Crystal	Symmetry	Functional	Remark	Result
Ti2N/c-BN(001)	-	ML-r2SCAN with HSE06 band edges	this method failed a lab check	φBn 3.45 eV
La3BiS6 (lanthanum bismuth sulfide)	P2_1/m, #11	ML-DFT-r2SCAN	-	G-modulus 26.1 GPa